# Predictions of a model fitted to DFT for possibly hypothetical materials

ML-r2SCAN meta-GGA run on ThN₂ (#29) finished: estimated band gap Eg = 1.02 eV
ML-r2SCAN meta-GGA run on ScAlNi₂Rh₂ (#216) finished: Drude plasma frequency = 3.53 eV
an ML model of a learned potential run on Si-La-Al-O glass (cation ratio Si:La:Al = 72:24:4) finished: specific mass = 3.26 g/cm³
ML-r2SCAN meta-GGA run on ScTaO₄ (#88), (001) surface, from the bulk band edges finished: ionization potential (IP) = 8.17 eV